crystal	space group	functional	remark	result
Hg₀.₃₇₅Cd₀.₁₂₅Mg₀.₅S/Al₀.₃₇₅Ga₀.₆₂₅As₀.₆₂₅Sb₀.₃₇₅ heterojunction grown on GaAs(110)	-	ML-HSE06 with spin–orbit coupling	this method failed a lab check	hole barrier from the first layer into the second -1.80 eV
Mg₅Cu₂Bi₂Te₈O₄	C2/m	ML-r²SCAN	-	formation energy -1.13 eV per atom